Estimates, from a fitted model

Columns: ML-estimated lattice constant a [angstroms]; ML-estimated enthalpy of formation from the elements [eV atom⁻¹]; ML-estimated volume per atom [Å³]; ML-estimated total thermal conductivity [W/mK]; ML-estimated hardness [GPa]
Dy₂GaGe₂ (P4/mbm, no. 127) | 7.3 -0.80 21.0 11.3 4.01
MgSiF₆ (R3̄, no. 148) | 5.10 -3.7 11.44 6.8 3.76
Sc₃CdSi (Pm3̄m, no. 221) | 6.18 -0.59 21.1 2.66 5.8
Fm-3m Cs0.5K1.5HfCl6 | 10.0 -2.3 29.3 0.76 0.80
Sc₂CBr₂ (P3̄m1, no. 164) | 3.54 -1.6 20.4 4.99 3.93
R-3m Hf6Rh0.85Al6.15 | 5.59 -0.54 18.22 16.2 8.5
I4/mcm Tm5Si2Sn | 8.6 -0.8 24.0 4.34 5.2
Fm-3m Zr0.91Si0.09N | 5.67 -1.8 11.89 29.6 23.7
Hf₃FeF₁₅ (R3m, no. 160) | 8.2 -3.7 13.41 2.20 3.58
Pr₀.₅Sr₀.₅ (Im3̄m, no. 229) | 4.36 -0.02 44.8 13.5 0.474
Nb₂Cu₁₀Pd (I4/mmm, no. 139) | 4.67 -0.04 12.89 31.4 4.45
LaTiSi (P4/nmm, no. 129) | 4.21 -0.66 22.8 3.21 5.1
I41md GdLaN | 4.04 -1.2 22.8 8.6 3.29
Er₀.₇Gd₀.₃Os₂H₄.₃ (Fd3̄m, no. 227) | 7.8 -0.28 9.87 9.0 5.5
P4/nmm Gd0.99Tm0.01RuAsO | 3.97 -2.0 16.72 5.6 5.9
Na₂BiYb (F4̄3m, no. 216) | 7.2 -0.57 30.4 1.37 0.92
Y₂Zr₂O₇ (Fd3̄m, no. 227) | 10.2 -3.8 13.09 2.18 12.5
TlTaO₄ (P4₂/mnm, no. 136) | 4.98 -2.2 12.69 6.7 6.8
P4/mbm Sc2FeOs5B2 | 9.7 -0.44 13.10 13.0 14.0
K₂.₈Cs₁.₂Ge₂₃ (Pm3̄n, no. 223) | 12.5 -0.09 23.9 7.1 3.79
O₂₄Si₁₃₆ (Fd3̄m, no. 227) | 9.3 -0.44 17.56 10.8 9.7
Ce₃Ga₄Br (I4/mcm, no. 140) | 8.0 -1.0 24.0 3.10 3.71
Ca₂CoO₂Cu₂Se₂ (I4/mmm, no. 139) | 3.90 -1.6 15.57 2.18 3.34
Ti₀.₉Nb₀.₁O₂ (P4₂/mnm, no. 136) | 4.39 -3.2 10.53 4.51 8.9
MgAuCd₂ (Fm3̄m, no. 225) | 6.8 -0.32 18.93 92 1.76
R-3m SrZrP2 | 3.98 -1.4 22.9 5.3 6.6
Ca₂HgGe₂O₇ (P4̄2₁m, no. 113) | 8.5 -2.2 14.01 1.80 4.24
F-43m Mg0.06Ag0.94I | 8.2 -0.37 33.1 0.273 0.434
Pm-3m Lu3LaNi12 | 4.56 -0.38 14.32 15.8 5.5
I4/mcm TbRb9Te6 | 11.5 -1.2 45.1 0.64 0.59
Mg₀.₇₄Ca₀.₂₆S (Fm3̄m, no. 225) | 5.20 -1.9 19.23 5.4 3.00
Ag₂TbIrO₆ (Fm3̄m, no. 225) | 7.6 -1.3 12.93 1.87 5.4